Machine-learning estimates for known or invented materials:

Task: estimate the ML-r2SCAN result for amorphous Zr0.62Hf0.32Lu0.06O1.97 (remark: a learned potential made the glass).
Answer: zero-frequency dielectric constant 21.9

Q: What does ML-r2SCAN give for amorphous La0.36Zr0.34Al0.3O1.67 (remark: a learned potential made the glass)?
A: The zero-frequency dielectric constant is 20.0.

Q: What does ML-r2SCAN give for amorphous Si-C-H-N (23 at.% C, 11 at.% H and 8 at.% N, balance Si, density 2.366 g/cm³) (remark: a learned potential made the glass)?
A: The zero-frequency dielectric constant is 13.2.

Q: What does ML-r2SCAN give for amorphous Si94Cu6 oxide (remark: a learned potential made the glass)?
A: The zero-frequency dielectric constant is 3.94.

Q: What does ML-r2SCAN give for amorphous Al0.7Ta0.3O1.8 (remark: a learned potential made the glass)?
A: The zero-frequency dielectric constant is 11.2.

Task: estimate the ML-r2SCAN result for amorphous B0.77Mg0.15Si0.08O1.47 (remark: a learned potential made the glass).
Answer: zero-frequency dielectric constant 4.40

Q: What does ML-r2SCAN give for amorphous Zn70Al22Mg8 oxide (remark: a learned potential made the glass)?
A: The zero-frequency dielectric constant is 10.9.

Q: What does ML-r2SCAN give for amorphous Hf0.68Al0.18Ti0.14O1.91 (remark: a learned potential made the glass)?
A: The zero-frequency dielectric constant is 18.4.

Q: What does ML-r2SCAN give for amorphous Si0.12Sb0.19Te0.09S0.6 (remark: a learned potential made the glass)?
A: The zero-frequency dielectric constant is 13.0.

Q: What does ML-r2SCAN give for amorphous Hf84Ga16 oxynitride with 41% N (remark: a learned potential made the glass)?
A: The zero-frequency dielectric constant is 22.5.

Task: estimate the ML-r2SCAN result for amorphous As55Sn45 oxide (remark: a learned potential made the glass).
Answer: zero-frequency dielectric constant 10.7

Q: What does ML-r2SCAN give for amorphous Zr0.89Y0.11O1.94 (remark: a learned potential made the glass)?
A: The zero-frequency dielectric constant is 23.6.

Q: What does ML-r2SCAN give for amorphous In0.13La0.06Se0.81 (remark: a learned potential made the glass)?
A: The zero-frequency dielectric constant is 14.8.

Q: What does ML-r2SCAN give for amorphous H-Si (37 at.% Si, balance H, density 2.124 g/cm³) (remark: a learned potential made the glass)?
A: The zero-frequency dielectric constant is 9.3.

Task: estimate the ML-r2SCAN result for amorphous Hf0.42Sb0.11Te0.15S0.32 (remark: a learned potential made the glass).
Answer: zero-frequency dielectric constant 21.0

Q: What does ML-r2SCAN give for amorphous Ge0.12As0.16Se0.72 (remark: a learned potential made the glass)?
A: The zero-frequency dielectric constant is 8.9.

Task: estimate the ML-r2SCAN result for amorphous barium tantalum oxynitride (Ta/(Ba+Ta) = 0.4, N/(N+O) = 0.25) (remark: a learned potential made the glass).
Answer: zero-frequency dielectric constant 14.5

Task: estimate the ML-r2SCAN result for amorphous Ge31Hf18Te51 (remark: a learned potential made the glass).
Answer: zero-frequency dielectric constant 23.9

Q: What does ML-r2SCAN give for amorphous Ta0.56Hf0.27Al0.17O2.195 (remark: a learned potential made the glass)?
A: The zero-frequency dielectric constant is 16.2.

Q: What does ML-r2SCAN give for amorphous titanium scandium oxynitride (Sc/(Ti+Sc) = 0.45, N/(N+O) = 0.5) (remark: a learned potential made the glass)?
A: The zero-frequency dielectric constant is 30.7.

Q: What does ML-r2SCAN give for amorphous aluminum scandium oxynitride (Sc/(Al+Sc) = 0.2, N/(N+O) = 0.76) (remark: a learned potential made the glass)?
A: The zero-frequency dielectric constant is 12.5.

Task: estimate the ML-r2SCAN result for amorphous Hf0.37Al0.32La0.18Ti0.13O1.75 (remark: a learned potential made the glass).
Answer: zero-frequency dielectric constant 17.8

Q: What does ML-r2SCAN give for amorphous Si–N (77 at.% Si and 23 at.% N, density 2.535 g/cm³) (remark: a learned potential made the glass)?
A: The zero-frequency dielectric constant is 15.8.

Task: estimate the ML-r2SCAN result for amorphous Mg52Al48 oxide (remark: a learned potential made the glass).
Answer: zero-frequency dielectric constant 9.2

Task: estimate the ML-r2SCAN result for amorphous Ge0.14As0.21Se0.65 (remark: a learned potential made the glass).
Answer: zero-frequency dielectric constant 9.1

Q: What does ML-r2SCAN give for amorphous Si0.35B0.34Al0.23Sr0.08O1.635 (remark: a learned potential made the glass)?
A: The zero-frequency dielectric constant is 5.18.

Task: estimate the ML-r2SCAN result for amorphous Pb0.37Bi0.29Te0.29Ti0.05O1.485 (remark: a learned potential made the glass).
Answer: zero-frequency dielectric constant 21.8

Q: What does ML-r2SCAN give for amorphous Ge–Sb–Se (10 at.% Ge, 10 at.% Sb and 80 at.% Se) (remark: a learned potential made the glass)?
A: The zero-frequency dielectric constant is 11.3.

Task: estimate the ML-r2SCAN result for amorphous La69Al31 oxynitride with 71% N (remark: a learned potential made the glass).
Answer: zero-frequency dielectric constant 26.0

Task: estimate the ML-r2SCAN result for amorphous Zr0.5Ta0.38Sn0.08Ti0.04O2.19 (remark: a learned potential made the glass).
Answer: zero-frequency dielectric constant 20.8

Task: estimate the ML-r2SCAN result for amorphous Ti0.46Ta0.36Lu0.18O2.09 (remark: a learned potential made the glass).
Answer: zero-frequency dielectric constant 21.8

Task: estimate the ML-r2SCAN result for amorphous Si–C (95 at.% Si and 5 at.% C, density 2.411 g/cm³) (remark: a learned potential made the glass).
Answer: zero-frequency dielectric constant 17.6